Na4Ag2SbAsBr12 (space group P-1, no. 2)
functional: ML-r2SCAN+rVV10 shifted to the HSE06 gap
589 nm absorption coefficient due to k-conserving transitions: 0.5 per μm

RhPSe (space group Pbca, no. 61)
functional: ML-r2SCAN shifted to the HSE06 gap
589 nm absorption coefficient due to k-conserving transitions: 8.4 per μm

InGa2BTe3S3 (space group Pc, no. 7)
functional: ML-r2SCAN shifted to the HSE06 gap
589 nm absorption coefficient due to k-conserving transitions: 0.1 per μm

C11H20AuClBr4O (space group P-1, no. 2)
functional: ML-r2SCAN+rVV10 shifted to the HSE06 gap
589 nm absorption coefficient due to k-conserving transitions: 0.0 per μm

CsGd3UH8N8 (space group R3, no. 146)
functional: ML-r2SCAN shifted to the HSE06 gap
589 nm absorption coefficient due to k-conserving transitions: 0.0 per μm

GeAs2O4 (space group P42/mbc, no. 135)
functional: ML-r2SCAN+U shifted to the HSE06 gap
589 nm absorption coefficient due to k-conserving transitions: 0.0 per μm

SrCl2 (space group R-3m, no. 166)
functional: ML-r2SCAN+rVV10 shifted to the HSE06 gap
589 nm absorption coefficient due to k-conserving transitions: 0.0 per μm

Si2Mn3(HPO4)2(PO4)2 (space group P21/c, no. 14)
functional: ML-r2SCAN+U shifted to the HSE06 gap
589 nm absorption coefficient due to k-conserving transitions: 0.0 per μm